Estimated by a model fitted to DFT

Task: estimate the ML-estimated r²SCAN+rVV10 result for the Cs2PtC2(11-20)/SrGd2O4(001) interface.
Answer: work of separation (WoS) 1.1 J m-2

Q: What does ML-estimated r²SCAN+rVV10 give for the Mo(111)/CuAu3(110) interface?
A: The work of separation (WoS) is 3.9 J m-2.

Q: What does ML-estimated r²SCAN+rVV10 give for the ZrGe2(010)/TiSi(110) interface?
A: The work of separation (WoS) is 2.4 J m-2.

Q: What does ML-estimated r²SCAN+rVV10 give for the WB2(0001)/SrIn2P2(0001) interface (remark: this method failed a lab check: work of separation)?
A: The work of separation (WoS) is 2.6 J m-2.

Q: What does ML-estimated r²SCAN+rVV10 give for the Ca2Si(001)/BaCl2(001) interface?
A: The work of separation (WoS) is 1 J m-2.

Q: What does ML-estimated r²SCAN+rVV10 give for the HfB2(0001)/hexagonal GaN(0001)B interface (remark: this method failed a lab check: work of separation)?
A: The work of separation (WoS) is 4.7 J m-2.

Q: What does ML-estimated r²SCAN+rVV10 give for the BaZrN2(001)/Ge(100) interface?
A: The work of separation (WoS) is 1.8 J m-2.

Q: What does ML-estimated r²SCAN+rVV10 give for the Sc4C3(100)/Ba2ZrS4(001) interface?
A: The work of separation (WoS) is 1.4 J m-2.

Task: estimate the ML-estimated r²SCAN+rVV10 result for the Cd(10-10)/ZnCN2(110) interface (remark: this method failed a lab check: work of separation).
Answer: work of separation (WoS) 0.5 J m-2

Q: What does ML-estimated r²SCAN+rVV10 give for the WC(11-20)/MgF2(100) interface (remark: this method failed a lab check: work of separation)?
A: The work of separation (WoS) is 0.6 J m-2.

Task: estimate the ML-estimated r²SCAN+rVV10 result for I4/mmm VNi3(112) on P42/mnm MgH2(100) (remark: this method failed a lab check: work of separation).
Answer: work of separation (WoS) 2.6 J m-2

Q: What does ML-estimated r²SCAN+rVV10 give for Pm-3m HoMg(100) on Fm-3m LaP(100) (remark: this method failed a lab check: work of separation)?
A: The work of separation (WoS) is 1.7 J m-2.

Task: estimate the ML-estimated r²SCAN+rVV10 result for the YPt2(110)/Bi2Sn2O7(110) interface (remark: this method failed a lab check: work of separation).
Answer: work of separation (WoS) 2.1 J m-2

Task: estimate the ML-estimated r²SCAN+rVV10 result for the CuAl2(110)/Ag2BaSnSe4(010) interface (remark: this method failed a lab check: work of separation).
Answer: work of separation (WoS) 1 J m-2

Q: What does ML-estimated r²SCAN+rVV10 give for Pnma PtSi(101) on I4/mmm XeF2(101) (remark: this method failed a lab check: work of separation)?
A: The work of separation (WoS) is 1.5 J m-2.

Q: What does ML-estimated r²SCAN+rVV10 give for the AgLaOS(001)/Co3O4(100) interface?
A: The work of separation (WoS) is 2.2 J m-2.

Task: estimate the ML-estimated r²SCAN+rVV10 result for the ZrAl3(001)/ScSi(001) interface.
Answer: work of separation (WoS) 2.1 J m-2

Q: What does ML-estimated r²SCAN+rVV10 give for the NbIr(101)/ScPdSb(110) interface (remark: this method failed a lab check: work of separation)?
A: The work of separation (WoS) is 2.9 J m-2.

Task: estimate the ML-estimated r²SCAN+rVV10 result for the NaBr(100)/RbH(110) interface.
Answer: work of separation (WoS) 0.3 J m-2

Task: estimate the ML-estimated r²SCAN+rVV10 result for the FePt(001)/Ca4Bi2O(001) interface (remark: this method failed a lab check: work of separation).
Answer: work of separation (WoS) 1.5 J m-2

Q: What does ML-estimated r²SCAN+rVV10 give for Fd-3m ScNi2(111) on R-3m GaGeTe(0001) (remark: this method failed a lab check: work of separation)?
A: The work of separation (WoS) is 1.2 J m-2.

Task: estimate the ML-estimated r²SCAN+rVV10 result for the YZn(110)/Zn2SnO4(100) [spinel (110)] interface (remark: this method failed a lab check: work of separation).
Answer: work of separation (WoS) 3.1 J m-2

Task: estimate the ML-estimated r²SCAN+rVV10 result for the VP(10-10)/K2UO4(001) interface (remark: this method failed a lab check: work of separation).
Answer: work of separation (WoS) 0.3 J m-2

Task: estimate the ML-estimated r²SCAN+rVV10 result for P63/mmc Dy(10-10) on I4/mmm Gd2BiO2(001).
Answer: work of separation (WoS) 2.6 J m-2